Formula; Symmetry; Theory; Density [g/cm³]
InB3P4; I-42m, #121; ML-r²SCAN; 3.88